Estimated by a model fitted to DFT

fcc platinum(111)/rhombohedral copper aluminum oxide (01-12)
functional: ML-predicted r2SCAN+rVV10
remark: this method failed a lab check: work of separation
work of separation: 1.43 J/m²

Al3Sc(111)/titanium dioxide (101) (rutile structure)
functional: ML-predicted r2SCAN+rVV10
remark: this method failed a lab check: a work of adhesion's change between two substrates
work of separation: 1.74 J/m²

cubic TiRu(111)/hexagonal tungsten diselenide (0001)
functional: ML-predicted r2SCAN+rVV10
remark: this method failed a lab check: work of separation
work of separation: 1.32 J/m²

tetragonal niobium phosphide (001)/tetragonal Sm2O2Te(101)
functional: ML-predicted r2SCAN+rVV10
remark: this method failed a lab check: work of separation
work of separation: 2.05 J/m²

ruthenium(0001)/Mg-terminated magnesium diboride (0001) (aluminium diboride type)
functional: ML-predicted r2SCAN+rVV10
remark: this method has passed no lab check, and failed one on pairs that react
work of separation: 3.56 J/m²

orthorhombic Pd3Te2(010)/hexagonal tantalum disulfide (0001)
functional: ML-predicted r2SCAN+rVV10
work of separation: 0.91 J/m²

cubic trivanadium silicide (100)/cubic YNiBi(110)
functional: ML-predicted r2SCAN+rVV10
remark: this method failed a lab check: work of separation
work of separation: 2.49 J/m²

cubic lanthanum monosulfide (100)/orthorhombic copper germanide (001)
functional: ML-predicted r2SCAN+rVV10
work of separation: 1.74 J/m²

Pm-3m HoHg(100) on R-3c LaAlO3(10-14)
functional: ML-predicted r2SCAN+rVV10
remark: this method failed a lab check: work of separation
work of separation: 2.22 J/m²

cubic YPd3(110)/cubic gallium arsenide (110)
functional: ML-predicted r2SCAN+rVV10
remark: this method failed a lab check: work of separation
work of separation: 2.23 J/m²

hexagonal nickel antimonide (10-10)/cubic calcium sulfide (100)
functional: ML-predicted r2SCAN+rVV10
remark: this method failed a lab check: work of separation
work of separation: 0.35 J/m²

P4/mmm MnIr(110) on P4/mmm CuAu(110)
functional: ML-predicted r2SCAN+rVV10
work of separation: 3.45 J/m²